Machine-learning estimates for real and hypothetical materials (not first-principles results):

Task: estimate the ML-r²SCAN+rVV10 with HSE06 band edges result for P63/mmc AlTi4N3(0001) on Fm-3m BaSe(100) (remark: this method failed a lab check).
Answer: ΦBn 0.0 eV

Task: estimate the ML-r²SCAN+rVV10 with HSE06 band edges result for P41212 Ti5Si4(001) on R-3m GeSb2Te4(0001) (remark: this method failed a lab check).
Answer: ΦBn 0.1 eV

Q: What does ML-r²SCAN+rVV10 with HSE06 band edges give for Cd (0001) [P63/mmc] on top of InGaO3 (11-20) [P63/mmc] (remark: this method failed a lab check)?
A: The ΦBn is 0.2 eV.

Task: estimate the ML-r²SCAN+rVV10 with HSE06 band edges result for WSi2 (001) [I4/mmm] on top of PbTiO3 (210) [P4mm] (remark: this method failed a lab check).
Answer: ΦBn 0.5 eV

Task: estimate the ML-r²SCAN+rVV10 with HSE06 band edges result for I4/mmm MoSi2(001) on Ia-3 Y2O3(110) (remark: this method failed a lab check).
Answer: ΦBn 1.7 eV

Q: What does ML-r²SCAN+rVV10 with HSE06 band edges give for NiSi2 (110) [Fm-3m] on top of CrN (100) [Fm-3m] (remark: this method failed a lab check)?
A: The ΦBn is 0.5 eV.

Task: estimate the ML-r²SCAN+rVV10 with HSE06 band edges result for Co2Si (100) [Pnma] on top of ZnAs2 (100) [P21/c] (remark: this method failed a lab check).
Answer: ΦBn 0.5 eV

Q: What does ML-r²SCAN+rVV10 with HSE06 band edges give for LaCu2 (0001) [P6/mmm] on top of La3TaO7 (001) [Cmcm] (remark: this method failed a lab check)?
A: The ΦBn is 1.0 eV.

Task: estimate the ML-r²SCAN+rVV10 with HSE06 band edges result for TiSi2 (001) [Fddd] on top of AlInN2 (100) [Pmc21] [wurtzite (11-20)] (remark: this method failed a lab check).
Answer: ΦBn 0.3 eV

Q: What does ML-r²SCAN+rVV10 with HSE06 band edges give for Cmcm FeAl6(100) on I-42m Cu2WS4(001) (remark: this method failed a lab check)?
A: The ΦBn is 0.6 eV.

Q: What does ML-r²SCAN+rVV10 with HSE06 band edges give for Ti2InN (0001) [P63/mmc] on top of InS (100) [Pnnm], fit 2 (remark: this method failed a lab check)?
A: The ΦBn is 0.3 eV.

Q: What does ML-r²SCAN+rVV10 with HSE06 band edges give for Fm-3m VN(100) on P21/m HfSe3(001) (remark: this method failed a lab check)?
A: The ΦBn is 0.2 eV.

Task: estimate the ML-r²SCAN+rVV10 with HSE06 band edges result for TaB2 (10-12) [P6/mmm] on top of TiO2 (101) [P42/mnm], fit 2 (remark: this method failed a lab check).
Answer: ΦBn 0.5 eV

Task: estimate the ML-r²SCAN+rVV10 with HSE06 band edges result for TaAs2 (20-1) [C2/m] on top of CuInTe2 (103) [I-42d] (remark: this method failed a lab check).
Answer: ΦBn 0.5 eV

Task: estimate the ML-r²SCAN+rVV10 with HSE06 band edges result for LaCu2 (10-11) [P6/mmm] on top of BN (110) [F-43m] (remark: this method failed a lab check).
Answer: ΦBn 2.5 eV

Task: estimate the ML-r²SCAN+rVV10 with HSE06 band edges result for ZrSi2 (021) [Cmcm] on top of Y3GaO6 (110) [Cmc21] (remark: this method failed a lab check).
Answer: ΦBn 1.7 eV

Q: What does ML-r²SCAN+rVV10 with HSE06 band edges give for MoP (0001) [P-6m2] on top of ZnS (110) [F-43m] (remark: this method failed a lab check)?
A: The ΦBn is 1.1 eV.

Q: What does ML-r²SCAN+rVV10 with HSE06 band edges give for I4/mcm W5Si3(101) on C2/c V2Se9(110) (remark: this method failed a lab check)?
A: The ΦBn is 0.8 eV.

Q: What does ML-r²SCAN+rVV10 with HSE06 band edges give for Pd2B (010) [Pnnm] on top of Ca3WO6 (001) [P21/c] (remark: this method failed a lab check)?
A: The ΦBn is 1.3 eV.

Q: What does ML-r²SCAN+rVV10 with HSE06 band edges give for HfN (100) [Fm-3m] on top of Mg2PN3 (100) [Cmc21] (remark: this method failed a lab check)?
A: The ΦBn is 2.2 eV.

Task: estimate the ML-r²SCAN+rVV10 with HSE06 band edges result for Pm-3m Pd3Sn(111) on F-43m BeS(111)A, fit 3 (remark: this method failed a lab check).
Answer: ΦBn 2.1 eV

Task: estimate the ML-r²SCAN+rVV10 with HSE06 band edges result for Ta (110) [Im-3m] on top of InI (010) [Cmcm] (remark: this method failed a lab check).
Answer: ΦBn 0.6 eV

Task: estimate the ML-r²SCAN+rVV10 with HSE06 band edges result for Zr5Te4 (110) [I4/m] on top of CuBr (110) [F-43m] (remark: this method failed a lab check).
Answer: ΦBn 0.8 eV

Q: What does ML-r²SCAN+rVV10 with HSE06 band edges give for Nd (0001) [P63/mmc] on top of ZnAl2O4 (100) [Fd-3m] (remark: this method failed a lab check; 4f levels left out)?
A: The ΦBn is 1.7 eV.